About these data: all values are estimated by a machine-learned model of the named method and are neither calculated nor measured. Some random noise has been added.

The value we adopt for the ML-HSE06 complex binding energy (positive if bound) for neutral pair from neutral constituents of a pair made of interstitial Ag and Se substituting for Ge in zinc-blende SiGe (ordered alloy phase) is about 0.3 eV.
Our ML-r2SCAN estimate of the interfacial segregation energy for an interstitial tantalum atom at the junction of YCu2 (relaxed from COD 2310298) and silicon (111) (remark: an idealized interface) is about -1.82 eV.
Evaluating the binding energy (positive if they attract) (between neutral defects) for the niobium-tin pair (Nb<sub>i</sub>–Sn<sub>Si</sub>) in diamond cubic Si with ML-HSE06 gives about -0.1 eV.
System: the complex formed by tantalum substituting for germanium and zirconium substituting for silicon in zincblende Si0.5Ge0.5 (an ordered alloy); functional: ML-HSE06; pair binding energy (> 0 is attractive) for neutral defects: about 2.0 eV.
Modelling a film of lanthanum (001) on yttrium fluoride (010) with boron at 1.67 monolayer coverage at the interface (remark: this method failed a lab check: a work of adhesion's change between two substrates) with ML-r2SCAN+rVV10, one finds that the relaxed work of adhesion is 1.0 J/m².
The table lists the ML-r2SCAN+rVV10 work of separation (relaxed separated slabs minus the joined interface, per unit area, with the impurity on its preferred side) for niobium (110) deposited over 0.94 ML of chlorine on Ti-terminated pentatitanium trisilicide (0001) (remark: this method has passed no lab check, and failed one on pairs that react) as about 1.8 J/m².
The table lists the ML-r2SCAN interfacial dopant segregation energy for an interstitial zinc atom at the buried interface of nickel disilicide (fluorite type)-covered silicon (110) (remark: an idealized interface) as about -0.9 eV.
